| compound | symmetry | system | functional | remark | result |
|---|---|---|---|---|---|
| tungsten containing dissolved vanadium at 400 kelvin | - | - | ML-r2SCAN | - | free energy change per solute atom on segregation from the bulk to grain boundaries -0.23 eV |
| RbSeO2F | P21/m | - | ML-r2SCAN | - | effective hole mass 2.47 m_e |
| RbBaZrNbO6 | F-43m | - | ML-r2SCAN | - | ε<sub>s</sub> 98 |
| tetragonal CdGaLuSe<sub>4</sub> | I-4, tetragonal | - | ML-r2SCAN | without LO-TO splitting | ω<sub>max</sub>(Γ) 242 cm-1 |
| Ag3Ir3Te8 | R-3m | - | ML-r2SCAN | - | unscreened plasma frequency 2.24 eV |
| monoclinic SrY<sub>5</sub>Bi<sub>6</sub> | C2/m, monoclinic | - | ML-r2SCAN+rVV10 | - | estimated bandgap 0.00 eV |
| monoclinic Cu<sub>3</sub>Pd<sub>15</sub>Se<sub>19</sub>(1 0 -1) | P2<sub>1</sub>/m, monoclinic | - | ML-r2SCAN | - | r²SCAN ΔE<sub>ads</sub>(S) -0.06 eV |
| monoclinic Mg<sub>5</sub>HgO<sub>6</sub>(1 0 1) | C2/m, monoclinic | from the bulk band edges | ML-HSE06 | - | E<sub>vac</sub> − E<sub>VBM</sub> 5.41 eV |
| ScN(100) (Fm-3m)/TbNiSb(110) (F-43m) heterojunction | - | - | ML-r2SCAN+rVV10 with HSE06 band edges | 4f levels left out | valence-band edge of ScN above that of TbNiSb -0.68 eV |
| interface between BeAu and AlN(000-1) | - | - | ML-r2SCAN with HSE06 band edges | this method failed a lab check | n-type Schottky barrier height 2.51 eV |
| orthorhombic TlScHfSe<sub>4</sub> | Pnma, orthorhombic | neutral V<sub>Se</sub>, in the selenium-rich limit | ML-HSE06 | - | energy of formation 3.36 eV |
| HfO<sub>2</sub> with a crystalline BiV overlayer | - | - | ML-r2SCAN | a learned potential made the glass | work of adhesion W<sub>ad</sub> for rigid separation 0.86 J m⁻² |